Estimated by a model fitted to DFT

At the surrogate HSE06 level, Se replacing an O atom beside Ge in place of one Be atom in wurtzite BeO (P63mc) shows a pair binding energy (Ge_Be(-2) + Se_O(-2) → Ge_Be–Se_O(-4)) of 0.74 eV. At the ML-estimated HSE06 level, iron at a carbon site beside beryllium substituting for silicon in 4H-SiC (remark: shallow levels aren't counted) shows a ε(+1/0) measured down from the conduction band edge of 2.7 eV. According to ML-predicted HSE06, a nearest-neighbor pair of silicon replacing an aluminum atom and lithium replacing an aluminum atom in α-Al2O3 (R-3c) (remark: shallow levels aren't counted) has a (+1/0) level measured from the valence band maximum of 0.88 eV. At the ML-predicted HSE06 level, a complex of the Li interstitial and one Ga atom in an interstitial position at nearest-neighbour separation in wurtzite GaN (P63mc) shows an equilibrium binding energy at the valence band's top of -1.02 eV. According to ML-estimated HSE06, a nearest-neighbor pair of a Ni_i interstitial and substitutional Hf on the Al sublattice in wurtzite AlN has a binding energy (positive if they attract) (Hf_Al(0) + Ni_i(0) → Hf_Al–Ni_i(0)) of 0.77 eV. According to surrogate HSE06, O on the As site next to Ti at a Ga site in zinc-blende GaAs (F-43m) (remark: shallow levels aren't counted) has a transition level below conduction band (+2/+1) of 1.16 eV. According to ML-HSE06, Si on Zn's site next to a vacancy of Ga in InGaZnO4 (P2/m) (an ordered alloy) has a charge-conserving binding energy for Si_Zn(+2) + v_Ga(-2) → Si_Zn–v_Ga(0) of 1.88 eV. According to ML-HSE06, Cl on O's site next to interstitial Na in monoclinic ZrO2 has a neutral binding energy of 0.55 eV. At the surrogate HSE06 level, the nearest-neighbour configuration of substitutional B on the C site and a vacancy on the C sublattice in C (Fd-3m) (remark: shallow levels aren't counted) shows a ε(+1/0) − E_V of 0.94 eV. At the ML-estimated HSE06 level, a single Ta atom replacing Ga directly beside Cl on the O sublattice in β-Ga2O3 (C2/m) shows a binding energy, neutral complex from neutral partners of -0.04 eV. According to ML-estimated HSE06, one P atom in place of a host Zr atom and Si on the Hf sublattice side by side in Hf0.5Zr0.5O2 in hafnia's polar orthorhombic form, with Hf and Zr in alternate (001) planes has a Fermi-level-dependent binding energy at the conduction band's bottom of -0.6 eV. At the ML-estimated HSE06 level, a single Sr atom replacing Hf directly beside one Mn atom in an interstitial position in monoclinic HfO2 (P21/c) shows an equilibrium binding energy at the conduction band's bottom of -0.14 eV.